Estimates, from a fitted model

compound | ML-estimated band gap [eV]
Ba2YInS0.25Se4.75 2.36
HgSn0.75Si0.25As2 0.16
TiReS4 0.61
YSiSe3 2.10
Bi2Co2S2O3 [I4/mmm] 1.20
Bi2O13Br4 3.87
Al0.8Cd0.24Sb0.76Te0.2 1.67
Cs3Ag3Sn6SeBr16 2.42